A fitted model's guesses for real and hypothetical materials:

With ML-r2SCAN, we obtain for Sr2Ga2Te5 (space group Pna2_1, No. 33) (remark: without LO-TO splitting) a top zone-centre optical mode of 228 cm^-1.